Estimates from a network trained on simulations for materials that may not exist (not calculations):

ML-r2SCAN run on SrCaCu2Ge2 (P-3m1) finished: modulus of rigidity = 31.1 GPa
ML-r2SCAN run on Li₈Cu₂Sn₃ (R3̄c) finished: modulus of rigidity = 28.0 GPa
ML-r2SCAN run on La₂Au₂O₂OsSe (P4mm) finished: modulus of rigidity = 33.9 GPa
ML-r2SCAN run on NiInSi2As4 (I-4) finished: modulus of rigidity = 33.1 GPa
ML-r2SCAN run on HgCo₃S₄ (P4̄3m) finished: modulus of rigidity = 26.6 GPa
ML-r2SCAN+rVV10 run on ordered BiSbTe₂Se₀.₅S₀.₅ (Pnma) finished: modulus of rigidity = 14.5 GPa
ML-r2SCAN run on Ta₂NbBi₄O₁₄ (Cmc2₁) finished: modulus of rigidity = 60 GPa
ML-r2SCAN run on Pr₂Zn₆P₄Pt₆Au₃ (P6̄m2) finished: modulus of rigidity = 39.9 GPa